Surrogate-model predictions

HfO2 [Pca21], nearest-neighbor pair of a Ta_Hf substitution and scandium on the hafnium site | ML-estimated HSE06 (remark: shallow levels aren't counted) | transition level above valence band (-2/-4): 5.41 eV
α-Al2O3, first-neighbour pair formed by As occupying one O site and an extra H atom between lattice sites | ML-predicted HSE06 (remark: shallow levels aren't counted) | location of ε(+4/+2) above the valence band edge: 1.21 eV
monoclinic ZrO2, C_Zr-Cl_O complex | ML-predicted HSE06 (remark: shallow levels aren't counted) | ε(+5/+3) − E_V: 0.51 eV
fluorite CaF2, nearest-neighbour configuration of B occupying one Ca site and W substituting for Ca | ML-estimated HSE06 (remark: shallow levels aren't counted) | +4/+3 thermodynamic level (from VBM): 0.07 eV
GaAs, Cl interstitial neighboring the vanadium interstitial | estimated HSE06 hybrid DFT (remark: shallow levels aren't counted) | transition level above valence band (+1/0): 0.67 eV
HfZrO4 [Pc], P in place of one Hf atom next to a Cr_i interstitial, an ordered alloy | ML-HSE06 (remark: shallow levels aren't counted) | E(+1/-1) − E_VBM: 4.08 eV
SiGe, ordered as zinc blende (the real alloy is random), Bi substituting for Si paired with a Mn atom at an interstitial site | estimated HSE06 (remark: shallow levels aren't counted) | ε(+2/+1) referenced to the valence band edge: 0.48 eV
wurtzite AlN [P63mc], zirconium in place of one aluminum atom beside substitutional tantalum on the aluminum sublattice | surrogate HSE06 (remark: shallow levels aren't counted) | thermodynamic 0/-1 level above the valence band: 4.92 eV
hexagonal GaN, Be on Ga's site next to interstitial Ga | ML-predicted HSE06 (remark: shallow levels aren't counted) | transition level for +2/0 relative to the VBM: 2.94 eV
rutile TiO2 [P42/mnm], F on O's site next to Mg on Ti's site | estimated HSE06 (remark: shallow levels aren't counted) | transition level above valence band (-1/-2): 3.19 eV
hexagonal La2O3, complex of substitutional Ge on the La sublattice and S on the O site | ML-predicted HSE06 (remark: shallow levels aren't counted) | energy of the +5/+3 transition above the valence band top: 1.57 eV
diamond cubic Si, Pd_Si-O_i pair | surrogate HSE06 (remark: shallow levels aren't counted) | ε(+1/0) − E_V: 0.14 eV